Rough figures, taken from calculations and perturbed at random

compound	symmetry	system	theory	remark	result
cubic gallium(III) antimonide	-	Sb-site Si next to a Ga-on-Sb antisite	approximate HSE06	Ga_Sb(0) may not be converged	E_b (positive if bound) for neutral pair from neutral constituents 0.13 eV
InGaZnO4	P2/m	F on O's site next to Li on Zn's site, an ordered alloy	approximate HSE06	-	E_b (positive if bound) for F_O[+] + Li_Zn[0] → (F_O–Li_Zn)[+] 0.57 eV
theta-Al2O3	C2/m	Ga on Al's site next to a vacancy of Al	approximate HSE06	-	(+/0) charge transition level above the VBM 0.37 eV
rutile germanium(IV) oxide	P4₂/mnm	oxygen divacancy	approximate HSE06	v_O–v_O(+4) may not be converged	E_b (positive if bound) for V_O[2+] + V_O[2+] → (V_O–V_O)[4+] -0.21 eV
monoclinic hafnium(IV) oxide	-	O-site S next to Hf-site Al	approximate HSE06	Al_Hf–S_O(+7) has rearranged away from the named sites; the host may rearrange around Al_Hf–S_O(+7); Al_Hf–S_O(+7) may not be converged; the host may rearrange around Al_Hf–S_O(+5); Al_Hf–S_O(+5) may not be converged; a level of Al_Hf–S_O may be missing	(7+/5+) charge transition level above the VBM 0.95 eV
boron monoarsenide	F4̄3m	migration of the Cr interstitial, zinc-blende, q=+1, unpaired electrons: 5	approximate HSE06	-	three-dimensional migration energy 1.46 eV
diamond cubic elemental silicon	Fd3̄m	substitutional P impurity next to a substitutional C impurity	approximate HSE06	-	(+/0) charge transition level above the VBM 0.57 eV
zinc monoxide	P6₃mc	V_O-mediated F_O diffusion, wurtzite, q=+1	approximate r2SCAN	-	energy barrier for migration within the (0 0 1) plane 2.44 eV
zinc-blende gallium monoarsenide	F4̄3m	Ga-site Si next to As-site O	approximate HSE06	the host may rearrange around O_As(-1)	E_b (positive if bound) for O_As[-] + Si_Ga[+] → (O_As–Si_Ga)[0] 1.27 eV
w-aluminium nitride	-	Al-site Si next to Al-site B	approximate HSE06	-	E_b (positive if bound) for B_Al[+] + Si_Al[+] → (B_Al–Si_Al)[2+] -0.44 eV
monoclinic zirconium(IV) oxide	-	O-site N next to O-site N	approximate HSE06	-	E_b (positive if bound) for N_O[+] + N_O[+] → (N_O–N_O)[2+] 3.38 eV
α-quartz silicon(IV) oxide	-	O-site N next to Si-site Ge	approximate HSE06	-	E_b (positive if bound) for Ge_Si[0] + N_O[-] → (Ge_Si–N_O)[-] 0.49 eV
2H-tungsten(IV) selenide	-	Se-site P next to Se-site O	approximate HSE06	-	E_b (positive if bound) for O_Se[0] + P_Se[0] → (O_Se–P_Se)[0] -0.35 eV
Cu2O	Pn-3m	Cl migration by the interstitial mechanism, cuprite, charge -1	approximate r2SCAN	The lowest form's or the saddle's largest moves, in the smaller cell and then in HSE06, add up to over 0.8 Å, so HSE06's value is less sure	three-dimensional migration energy 0.07 eV
rhombohedral lanthanum aluminium oxide	-	La-site vacancy next to O-site F	approximate HSE06	-	E_b (positive if bound) for F_O[+] + V_La[3-] → (F_O–V_La)[2-] 1.14 eV
ordered Hf₀.₅Zr₀.₅O₂	Pc	O-site vacancy next to Hf-site Ta, ordered alloy phase	approximate HSE06	-	E_b (positive if bound) for Ta_Hf[+] + V_O[2+] → (Ta_Hf–V_O)[3+] -0.12 eV
beta-gallium sesquioxide	C2/m	Ga-site Sn next to O-site S	approximate HSE06	-	E_b (positive if bound) for S_O[0] + Sn_Ga[+] → (S_O–Sn_Ga)[+] -0.54 eV
diindium trioxide	Ia3̄	migration of the He interstitial, bixbyite, q=0	approximate r2SCAN	-	three-dimensional migration energy 0.68 eV
bixbyite yttrium sesquioxide	-	Y-site Si next to Y-site Hf	approximate HSE06	-	(-/2-) charge transition level below the CBM 0.02 eV
wurtzite GaN	P63mc	Al on Ga's site next to Mn on Ga's site	approximate HSE06	-	(+/0) charge transition level below the CBM 2.19 eV
3C-carborundum	-	Si-site vacancy next to Si-site Al	approximate HSE06	Al_Si–v_Si can rearrange into a lower defect; v_Si can rearrange into a lower defect	E_b (positive if bound) for Al_Si[-] + V_Si[-] → (Al_Si–V_Si)[2-] -0.39 eV
wurtzite beryllium monoxide	P6₃mc	O-site F	approximate HSE06	-	(+/-) charge transition level above the VBM 7.12 eV
zinc-blende Si₀.₅Ge₀.₅	-	Si-site vacancy next to Ge-site B, ordered alloy phase	approximate HSE06	-	(0/-) charge transition level below the CBM 0.73 eV
hafnon (hafnium(IV) silicate)	-	Hf-site Ti next to Hf-site La	approximate HSE06	-	E_b (positive if bound) for La_Hf[0] + Ti_Hf[0] → (La_Hf–Ti_Hf)[0] 0.86 eV